Machine-learning estimates, not calculations

formula & symmetry & case & method & remark & result \\
\hline
3C-SiC & F-43m & single Mg atom replacing Si adjacent to a single P atom replacing Si & estimated HSE06 & - & reaction energy gain for Mg_Si(-1) + P_Si(+1) → Mg_Si–P_Si(0) 0.67 eV \\
polar orthorhombic HfO2 & Pca21 & nearest-neighbor pair of substitutional F on the O sublattice and Ca substituting for Hf & ML-estimated HSE06 & shallow levels aren't counted & ε(+1/-1) − E_V 0.99 eV \\